Estimated by a model fitted to DFT

Crystal; System; Theory; Pair binding energy (isolated defects minus complex) for neutral pair from neutral constituents [eV]
4H-SiC; C_i-Bi_Si pair; ML-hybrid DFT (HSE06); 0.94